According to ML-r2SCAN+rVV10 with HSE06 band edges, R-3m Sr3V2O8(01-12) on Pnma SrV2O6(100) has a VBM of Sr₃V₂O₈ relative to SrV₂O₆ of 2.47 eV.